Machine-learning estimates, not calculations

When a Be–N defect pair ($\mathrm{Be_{C}}$–$\mathrm{N_{i}}$) in cubic diamond (carbon) is calculated with surrogate hybrid DFT (HSE06), the binding energy (positive if they attract) (Fermi level at the conduction band's bottom) is -1.21 eV. We ran surrogate hybrid DFT (HSE06) on a La–Mn defect pair ($\mathrm{La_{Hf}}$–$\mathrm{Mn_{Si}}$) in zircon-type hafnium orthosilicate and found that its binding energy (positive if they attract) (La_Hf(-1) + Mn_Si(-1) → La_Hf–Mn_Si(-2)) is -0.07 eV. When Zn-vacancy-assisted migration of Zn-site Ti in zinc-blende ZnTe in F$\bar{4}$3m (q = -2) is calculated with ML-predicted DFT (r2SCAN), the migration barrier is 1.46 eV. We ran ML-hybrid DFT (HSE06) on Mg on Y's site next to Se on O's site in cubic Y2O3 in Ia-3 and found that its binding energy (positive if they attract) (Mg_Y(-1) + Se_O(+1) → Mg_Y–Se_O(0)) is 1.27 eV. When $\mathrm{Be_{i}}$ diffusion in orthorhombic yttrium trifluoride in Pnma (q = +2) is calculated with ML-DFT (r2SCAN), the migration barrier is 0.86 eV. We ran ML-estimated hybrid DFT (HSE06) on Fe on Ti's site next to Re on Ti's site in anatase TiO2 in I41/amd (remark: shallow levels aren't counted) and found that its transition level above valence band (+1/0) is 3.2 eV. We ran surrogate hybrid DFT (HSE06) on a Sn–Cr defect pair ($\mathrm{Sn_{Al}}$–$\mathrm{Cr_{i}}$) in corundum (aluminium oxide) and found that its binding energy (positive if they attract) (Fermi level at mid-gap) is -0.31 eV. We ran estimated hybrid DFT (HSE06) on Fe on Ga's site next to interstitial Be in beta-Ga2O3 in C2/m (remark: shallow levels aren't counted) and found that its transition level below conduction band (+2/+1) is 1.71 eV. We ran ML-estimated hybrid DFT (HSE06) on As migration by the interstitial mechanism in WSe2 in P63/mmc (bulk 2H, charge +1) and found that its migration barrier is 0.87 eV. We ran ML-predicted DFT (r2SCAN) on Re migration by the vacancy mechanism in AlAs in F-43m (zinc-blende, on Al's site, paired with a vacancy of Al, charge +1) and found that its migration barrier is 2.31 eV. When Sn migration by the vacancy mechanism in ZnSe in F-43m (zinc-blende, on Zn's site, paired with a vacancy of Zn, charge 0) is calculated with ML-estimated hybrid DFT (HSE06), the migration barrier is 1.66 eV. We ran estimated DFT (r2SCAN) on $\mathrm{Ga_{i}}$ diffusion in α-quartz silicon dioxide in P3$_2$21 (q = 0) and found that its migration barrier is 0.5 eV. We ran ML-predicted hybrid DFT (HSE06) on a Zr–H defect pair ($\mathrm{Zr_{Sr}}$–$\mathrm{H_{i}}$) in tetragonal strontium titanium oxide (remark: shallow levels aren't counted) and found that its transition level above valence band (+3/+1) is 3.22 eV. We ran ML-estimated hybrid DFT (HSE06) on a Se–W defect pair ($\mathrm{Se_{O}}$–$\mathrm{W_{Sn}}$) in cassiterite (stannic oxide) (remark: shallow levels aren't counted) and found that its transition level above valence band (+2/+1) is 2.17 eV. When a Be–Lu defect pair ($\mathrm{Be_{In}}$–$\mathrm{Lu_{In}}$) in CuAu-I ordered As$_2$GaIn (an ordered alloy) is calculated with ML-estimated hybrid DFT (HSE06), the binding energy (positive if they attract) (between neutral defects) is 0.05 eV. We ran ML-estimated hybrid DFT (HSE06) on a C–Na defect pair ($\mathrm{C_{O}}$–$\mathrm{Na_{Hf}}$) in baddeleyite-type hafnium dioxide (remark: shallow levels aren't counted) and found that its transition level above valence band (-2/-3) is 4.05 eV. When a S–Ta defect pair ($\mathrm{S_{N}}$–$\mathrm{Ta_{B}}$) in c-boron nitride is calculated with surrogate hybrid DFT (HSE06), the binding energy (positive if they attract) (S_N(+1) + Ta_B(0) → S_N–Ta_B(+1)) is 0.4 eV. We ran ML-estimated hybrid DFT (HSE06) on Au on Ge's site next to interstitial O in zinc-blende SiGe in F-43m (an ordered alloy) and found that its binding energy (positive if they attract) (between neutral defects) is 0.56 eV. We ran ML-estimated hybrid DFT (HSE06) on a Na–Na defect pair ($\mathrm{Na_{Zn}}$–$\mathrm{Na_{Zn}}$) in B4 zinc(II) oxide and found that its binding energy (positive if they attract) (Na_Zn(-1) + Na_Zn(-1) → Na_Zn–Na_Zn(-2)) is -0.56 eV. We ran ML-predicted hybrid DFT (HSE06) on a Li–C defect pair ($\mathrm{Li_{In}}$–$\mathrm{C_{i}}$) in bixbyite indium sesquioxide in Ia$\bar{3}$ and found that its binding energy (positive if they attract) (Li_In(-2) + C_i(+4) → Li_In–C_i(+2)) is 5.18 eV. When $\mathrm{As_{i}}$ diffusion in orthorhombic disilicon dinitride oxide in Cmc2$_1$ (q = 0) is calculated with ML-predicted DFT (r2SCAN), the migration barrier is 0.81 eV. We ran ML-hybrid DFT (HSE06) on C on Sn's site next to Li on Sn's site in α-SnO in P4/nmm (remark: shallow levels aren't counted) and found that its transition level below conduction band (+1/-1) is 0.14 eV. We ran ML-estimated hybrid DFT (HSE06) on a F–O defect pair ($\mathrm{F_{N}}$–$\mathrm{O_{i}}$) in wurtzite gallium(III) nitride and found that its binding energy (positive if they attract) (between neutral defects) is 4.46 eV. When a Sr–Co defect pair ($\mathrm{Sr_{Zr}}$–$\mathrm{Co_{i}}$) in monoclinic zirconium oxide is calculated with estimated hybrid DFT (HSE06) (remark: shallow levels aren't counted), the transition level above valence band (0/-1) is 3.11 eV.